At the ML-HSE06 level, Nd on Ba's site in Ba2Sn3O8 (C2/m) (remark: further charges may be stable; 4f levels left out) shows a transition level above valence band (+1/0) of 3.87 eV.
According to ML-r²SCAN+rVV10 with HSE06 band edges, Se-site Sb in Pb<sub>3</sub>Ge<sub>2</sub>Se<sub>6</sub> (R-3c, No. 167) (in the growth that favours it most) (remark: further charges may be stable) has a formation energy with Fermi level in mid gap of 0.94 eV.
At the ML-r2SCAN level, MnNi<sub>3</sub>P<sub>4</sub> (Pm, No. 6) shows a shear modulus of 87 GPa.
At the ML-r2SCAN level, Nb5P6 (P63/mmc) shows an estimated band gap of 0.00 eV.
At the ML-r2SCAN level, amorphous SiO2/HfO2 with an oxide layer of 50% Ba and 50% Li (remark: a learned potential made the glass; this method failed a lab check; the HfO2 is largely crystalline) shows a threshold shift of -1.199 V.
At the ML-r2SCAN level, a (011)-oriented surface of EuMn<sub>2</sub>B<sub>6</sub> (Immm, No. 71) shows a work function of 3.20 eV.
According to ML-r²SCAN+rVV10 with HSE06 band edges, a film of Mo<sub>2</sub>N(001) on Ba<sub>4</sub>Ta<sub>2</sub>O<sub>9</sub>(0001) (remark: this method failed a lab check) has an electron barrier of 3.94 eV.
According to ML-r²SCAN+rVV10 with HSE06 band edges, monolayer PtSe<sub>2</sub> on a Ti(0001) electrode (remark: this method failed a lab check) has an electron barrier of 1.52 eV.